Estimates from a network trained on simulations for real and hypothetical materials:

crystal; symmetry; system; method; remark; result
Hf7TeO16; P1; -; ML-r2SCAN; -; B/G ratio 1.96
C12H13Br3S3; P-1; -; ML-r²SCAN + SOC; -; conduction band spin splitting parameter αc 0.0000 eV Å
RhLi4SbO6; C2; -; ML-r2SCAN; -; pressure coefficient of the band gap dE_g/dP 19 meV/GPa
TaIn3Sb24Ir10; Cmmm; -; ML-r²SCAN+rVV10; -; B 115 GPa
AgCe2Li2SbS6; Ima2; -; ML-r2SCAN; -; spacing between the uppermost valence band and the next one of like spin 0.007 eV
Ni2LiNaB2O6; P21/c; -; ML-HSE06; -; atomic volume 9.64 Å^3/atom
RhSn2 on Si(110); -; -; ML-r²SCAN with HSE06 band edges; this method failed a lab check; hole injection barrier 0.47 eV
BrAlO2; P63/mmc; at 300 K; ML-r2SCAN; -; four-phonon scattering as a percentage of all scattering of heat-carrying phonons 5.66
rhombohedral LaCuO2(01-12) deposited on trigonal Ge2Sb2Te5(0001); -; -; ML-r²SCAN+rVV10; -; minimum atom–atom distance between film and substrate 3.14 Å
TlU2Rb2Cl11; P1; -; ML-r²SCAN+U; -; density 3.65 g/cm3
Hf3H2In; P4/mmm; -; ML-r2SCAN; -; speed of sound (transverse waves) 2.13 km/s
AgV2O4; Fd-3m; -; ML-r²SCAN+U; -; ferromagnetic stabilization energy relative to the lowest competing magnetic order 14 meV per magnetic atom
Sr6YC2N7; P21212; at a temperature of 300 K; ML-r2SCAN; -; frequency below which phonons contribute 50% of κL 55.1 1/cm
AlBiSCl4; I-4; -; ML-r²SCAN+rVV10; -; electron mass m* in the basal (ab) plane 3.3 m0
La3TeO9Al; P63; -; ML-r2SCAN; -; me* (DOS) 1.09 m0
NbSrAsO6 (2-1-12); P312; from the bulk band edges; ML-HSE06; -; E_vac − E_CBM 4.35 eV
BaSr3Ag4Bi4; C2/m; -; ML-r²SCAN+rVV10; -; reflectivity for light of wavelength 633 nm 48.2 %
Zn2O (103); P4/nmm; -; ML-r²SCAN+rVV10; -; tensile surface stress τ averaged over in-plane directions 1.13 N/m
In0.25Ga0.75As0.75Sb0.25/In0.4375Ga0.5625As on InP(110); -; -; ML-HSE06 + SOC; -; predicted energy gap of the first layer 0.515 eV
Cu6CaGe2; P4/mmm; -; ML-r2SCAN; -; perceptual lightness L* 80.8
Lu2Ca3O6; C2/m; at a temperature of 300 K; ML-r2SCAN; -; isochoric volumetric heat capacity 2.42 MJ/(m³ K)
Sm9VCo6Cu3O29; R-3c; -; ML-r2SCAN; 4f moments left out; magnon energy bandwidth 189 meV
Ti2N(110)/Pt(001) interface; -; -; ML-r²SCAN+rVV10; this method failed a lab check; effective work of adhesion min(W_sep, 2γ_metal) 4.73 J/m²
RhNi9Zr2; P4/mmm; -; ML-r2SCAN; -; ε″ (interband, 0.75 eV) 49.1